* TlYTe2 in R-3m: ML-r2SCAN+rVV10 electron effective mass 0.64 electron masses
* Rb2Mn3Te4 in Ibam: ML-r2SCAN+rVV10 electron effective mass 3.8 electron masses
* S16H13O3 in P-1: ML-r2SCAN+rVV10 electron effective mass 7.3 electron masses
* CrSn3(AsO4)6 in R3: ML-r²SCAN electron effective mass 26.2 electron masses
* C23H24Cl2CdN5O2Ta in P1: ML-r2SCAN+rVV10 electron effective mass 11.9 electron masses
* AgGeH3C5O4 in P21: ML-r2SCAN+rVV10 electron effective mass 3.4 electron masses
* Ag2CdGeTe3Se in Cm: ML-HSE06 with spin-orbit coupling where it matters electron effective mass 0.100 electron masses
* AcRhUO6 in P312: ML-r²SCAN electron effective mass 23.3 electron masses
* CaMgSi2O6 in C2/c: ML-r²SCAN electron effective mass 0.46 electron masses
* VNi6As3Ru2O18 in C2/c: ML-r2SCAN+U electron effective mass 8.9 electron masses
* Ba5Al2Te8 in Cmce: ML-r2SCAN+rVV10 electron effective mass 0.70 electron masses
* Rb2CaH4 in I4/mmm: ML-r²SCAN electron effective mass 0.74 electron masses